Estimates from a network trained on simulations for real and hypothetical materials.

Task: estimate the ML-HSE06 result for a vacant P site in HoMnPS (#31) (remark: further charges may be stable; 4f levels left out).
Answer: transition level above valence band (0/-1) 1.37 eV

Task: estimate the ML-r²SCAN result for Ga and Ir on each other's sites in Tl2GaIr2O10 (P-62m) (charge: 0).
Answer: energy to exchange two nearby atoms 0.52 eV

Task: estimate the ML-HSE06 result for substitutional Mg on the In site in ordered In₀.₅Ga₀.₅As (#122) (remark: further charges may be stable).
Answer: transition level above valence band (0/-1) 0.02 eV

Task: estimate the ML-HSE06 result for Na53N18H (P3m1).
Answer: energy of formation 0.09 eV per atom